formula, space group, case, method, remark, result
O3Cu2In4, #12, -, ML-r2SCAN meta-GGA, -, plasma frequency 3.17 eV
TlNiAs, #129, (112)-oriented surface, ML-r²SCAN+rVV10, -, work function 4.11 eV
UInMg2O6, #146, -, ML-r²SCAN+U, -, shear modulus 71 GPa
Lu2Ga2Bi2O9, #55, "(100)-oriented surface, from the bulk band edges", ML-HSE06 hybrid DFT, -, ionization energy 5.53 eV
Ta3SiS6, #62, (010)-oriented surface, ML-r²SCAN+rVV10, -, work function 5.37 eV
Mo8V3Sm4O37, #14, lithium at an interstitial site (Li_i), ML-DD-RSH-CAM, further charges may be stable; 4f levels left out, transition level above valence band (+1/0) 3.68 eV
Hf2CsTe3, #187, -, ML-r2SCAN meta-GGA, -, plasma frequency 2.53 eV
melt-quenched amorphous Si31.1Mg8.3O41.3N19.4, -, -, ML-HSE06 hybrid DFT, a learned potential made the glass, estimated gap with tail states 4.47 eV